Estimated by a model fitted to DFT

With ML-estimated HSE06, we obtain for Fe_i in charge state +1 in In2O3 (bixbyite) a kinetic barrier to long-range diffusion of 0.59 eV.
With surrogate r2SCAN, we obtain for interstitial S in the -2 charge state in ZnSe (F-43m) (zinc-blende) an energy barrier for diffusion (excluding formation) of 1.06 eV.
With ML-r2SCAN, we obtain for N in interstitial configuration, q = +1 in 4H-SiC a long-range migration barrier of 2.52 eV.
With ML-r2SCAN, we obtain for diffusing K interstitials carrying total charge +1 in BN (P63/mmc) (hexagonal) a kinetic barrier to long-range diffusion of 0.32 eV.
Calculations on Ga on N moving with a neighbouring V_N in ZrN (Fm-3m) (rock-salt) with surrogate r2SCAN yield a migration energy of 3.74 eV.
Calculations on the N interstitial with charge 0 in rutile GeO2 with ML-r2SCAN yield a migration barrier of 1.15 eV.
With ML-predicted r2SCAN, we obtain for the Sb interstitial in the +1 charge state in rhombohedral LiTaO3 a long-range migration barrier of 1.07 eV.
Calculations on P hopping via vacancies in La2O3 (P-3m1) (hexagonal, on La's site, paired with a vacancy of La, charge -1) with surrogate r2SCAN yield a migration barrier of 2.39 eV.
With estimated HSE06, we obtain for interstitial N atoms in charge state -1 in YOF (rhombohedral) an energy barrier for diffusion (excluding formation) of 1.61 eV.
With estimated r2SCAN, we obtain for N in interstitial configuration in the 0 charge state in wurtzite BeO a migration energy of 1.83 eV.
Calculations on interstitial N in the +3 charge state in HfO2 (P21/c) (monoclinic) with ML-predicted r2SCAN yield a hopping barrier for long-range diffusion of 1.84 eV.
Calculations on N_O with a neighbouring V_O [-1] in ZrO2 (P42/nmc) (tetragonal) with ML-r2SCAN yield a rate-limiting migration barrier of 2.38 eV.
Calculations on Pd in interstitial configuration in charge state 0 in rutile SnO2 with surrogate r2SCAN yield a long-range migration barrier of 0.37 eV.
Calculations on the +3 state of interstitially diffusing Sb in GaP (zinc-blende) with estimated HSE06 yield an energy barrier for diffusion (excluding formation) of 1.61 eV.
With surrogate r2SCAN, we obtain for copper hopping via vacancies in CoSi2 (Fm-3m) (fluorite-type, on Si's site, paired with a vacancy of Si) a kinetic barrier to long-range diffusion of 1.68 eV.
Calculations on Fe atom at an interstitial site [0] in HfZrO4 (Pc) (ordered ferroelectric) with ML-predicted r2SCAN yield an energy barrier for diffusion (excluding formation) of 1.59 eV.
Calculations on the -1 state of vacancy-mediated Ga_C (V_C partner) in C (Fd-3m) (diamond-cubic) with ML-HSE06 yield a kinetic barrier to long-range diffusion of 8.86 eV.
With ML-estimated HSE06, we obtain for Al migration by the interstitial mechanism in Si (Fd-3m) (diamond-cubic, charge +3) a hopping barrier for long-range diffusion of 1.07 eV.
With ML-estimated r2SCAN, we obtain for F hopping via vacancies in SrTiO3 (I4/mcm) (tetragonal, on O's site, paired with a vacancy of O, charge +1) a migration enthalpy of 1.73 eV.
With ML-HSE06, we obtain for interstitial Mn [+3] in bixbyite Sc2O3 an activation energy for migration of 1.4 eV.
With ML-estimated r2SCAN, we obtain for interstitial Ru atoms, q = +4 in hafnon, HfSiO4 a migration barrier of 1.39 eV.
Calculations on interstitial Cr in the +3 charge state in orthorhombic YF3 with surrogate r2SCAN yield a migration barrier of 1.81 eV.
With ML-r2SCAN, we obtain for Sn migration by the vacancy mechanism in TiSi2 (Fddd) (C54, on Si's site, paired with a vacancy of Si) a kinetic barrier to long-range diffusion of 1.06 eV.
With ML-estimated HSE06, we obtain for Y substituting Mg and migrating via a Mg vacancy in the -1 charge state in rock-salt MgO a diffusion barrier of 2.79 eV.
Calculations on diffusion of interstitial vanadium in ordered zinc blende Si0.5Ge0.5 (#216) (q=+1) with ML-predicted r2SCAN meta-GGA yield a migration barrier of 1.11 eV.
Calculations on Hf_int carrying total charge +4 in ZnS (F-43m) (zinc-blende) with surrogate r2SCAN yield a rate-limiting migration barrier of 1.63 eV.
With ML-predicted r2SCAN, we obtain for S atom at an interstitial site in the 0 charge state in ZrSiO4 (zircon-type) a migration barrier of 0.5 eV.
Calculations on interstitial Ti with charge +2 in ZnO (wurtzite) with ML-estimated r2SCAN yield a migration barrier of 1.08 eV.
With ML-predicted r2SCAN, we obtain for mobile interstitial Ru, q = +1 in bulk 2H-MoS2 a hopping barrier for long-range diffusion of 1.19 eV.
With surrogate r2SCAN, we obtain for Mn_Si + V_Si complex in fluorite-type NiSi2 a diffusion barrier of 1.91 eV.
Calculations on Au atom at an interstitial site in charge state -1 in InGaAs2 (P-4m2) (ordered zinc-blende) with ML-predicted r2SCAN yield an energy barrier for diffusion (excluding formation) of 0.53 eV.
Calculations on the Al interstitial carrying total charge +1 in Cu2O (cuprite) with ML-predicted r2SCAN yield an activation energy for migration of 0.92 eV.